Estimates, from a fitted model

# ML-estimated band gap [electron-volts]; ML-estimated high-frequency dielectric constant
SrCaSe2: 3.85 4.9
Ba2O0.15Ag0.85P3: 0.92 10
SrLuCu0.9Au0.1Te3: 1.31 8
Ge0.94Ti0.02Bi0.05Te0.95O0.05: 0.63 33
Br2.68Cl0.32CsPb: 2.39 4.0
AlGe2OF9H6W: 4.25 2.3
Rb3Zn(BO2)5: 4.66 2.4
Tb0.8Eu0.2CrO3: 2.41 4.9